| Crystal | Space group | Method | Remark | Result |
|---|---|---|---|---|
| amorphous Ta18Se48Te24S10 | - | ML-r2SCAN+rVV10 | a learned potential made the glass | mass density 5.63 g cm⁻³ |
| crystalline Ti3WN4 on amorphous Al2O3, with 7 O/nm² at the interface | - | ML-r2SCAN | a learned potential made the glass | unrelaxed W_sep 3.84 J/m² |
| IrAg14Ge5Sb6(001) surface | Cm | ML-r2SCAN | - | E_surf 0.50 J/m² |
| Cs2Zn2O3(001) surface | P2_1/c | ML-r2SCAN | - | E_surf 0.30 J/m² |